Calculated results with some random noise added

F on O's site next to a vacancy of Si in low quartz (SiO2) was studied in approximate HSE06 (remark: the host may rearrange around v_Si(-2)), where its association energy for F_O(+1) + v_Si(-2) → F_O–v_Si(-1) equals 4.95 eV.
An O_i interstitial in bixbyite In2O3 was studied in approximate HSE06, where its transition level for +2/+1 relative to the VBM equals 0.78 eV.